A fitted model's guesses for known or invented materials (not first-principles results):

At the ML-r2SCAN+rVV10 level, Ge3MoSe6S2 (P3m1) shows a bulk modulus of 37 GPa.